Predictions of a model fitted to DFT:

Calculations on I4₁md niobium phosphide (103)/C2/c yttrium orthosilicate (201̄) with ML-r²SCAN+rVV10 with HSE06 band edges (remark: this method failed a lab check) yield an electron barrier of 2.77 eV.
With ML-r²SCAN+rVV10 with HSE06 band edges, we obtain for P4/mmm NbRu(110)/P4/nmm lead chlorofluoride (001) (remark: this method failed a lab check) an electron barrier of 0.86 eV.